formula; space group; case; method; remark; result
Sn; #227; dilute solid solution of copper; ML-r²SCAN; -; heat of solution from its element 1.29 eV
VCoNiPt; Pmmm; -; ML-r²SCAN; -; estimated band gap 0.00 eV
Zr5Ge3 on AlGaAs2(001); -; -; ML-r²SCAN; -; interface energy 0.23 J/m²
cubic ZrRh3(100)/rhombohedral Ca2PI(10-14) interface; -; -; ML-r2SCAN+rVV10; this method failed a lab check; work of separation 2.05 J/m²
a-HfO2–Mo3Re interface, interfacial oxygen 7 nm⁻²; -; -; ML-r²SCAN; a learned potential made the glass; unrelaxed work of separation 2.96 J/m²
Mn3Pd4Cu; #69; -; ML-r²SCAN; -; formation energy -0.43 eV per atom
Ba4YPd3O12; Amm2; -; ML-r²SCAN; -; shear modulus 47.3 GPa
HfZr3N2; Amm2; (131) surface; ML-r2SCAN+rVV10; -; work function 3.49 eV
Nb4GaSi; #124; (001) facet; ML-PBEsol; -; work function 4.50 eV
Hf12Cu4Ru3Pb2; #160; -; ML-r²SCAN; -; bulk modulus 135 GPa
a-Ti0.7Mg0.3O1.7 on top of single-layer MoS2; -; -; ML-r2SCAN with hybrid band edges; "a learned potential made the glass; this method failed a lab check"; electron barrier 1.16 eV
CaNdAlO4; #62; -; ML-r²SCAN; -; hole mass 2.62 m_e
HfTiNbPd; #99; (001) facet; ML-r²SCAN; -; surface energy 1.79 J/m²
Li2SmAu3; #123; -; ML-r²SCAN; -; phonon-limited resistivity at 300 K 22.4 μΩ cm
amorphous Ag29As71; -; -; ML-r2SCAN+rVV10; a learned potential made the glass; Young's modulus 42.9 GPa
Ba2InF7; #19; -; ML-r²SCAN; without LO-TO splitting; highest zone-center phonon 494 cm⁻¹
Fr3Th2Ag4F15; P63mc; -; ML-r²SCAN; -; formation energy -3.01 eV per atom
Cs2LiGdCl6; #225; -; ML-r2SCAN+rVV10; -; hole mass 2.17 m_e
CoPt/AlGaAs2(001); -; -; ML-r²SCAN; -; interface energy 0.49 J/m²
Ca3GeO; Pm-3m; Cl on O's site; ML-r2SCAN with HSE06 band edges; further charges may be stable; transition level above valence band (+1/0) 0.40 eV
RaNd2O4; #90; -; ML-r²SCAN; -; electronic permittivity 4.06
AlAs; #186; (10-10) facet, from the bulk band edges; ML-r2SCAN+rVV10; -; ionization energy 5.55 eV
BeSO4; I-4; -; ML-r2SCAN+rVV10; -; hole mass 5.4 m_e
LiScSi; P63/mmc; (11-28) surface; ML-PBEsol; -; work function 3.33 eV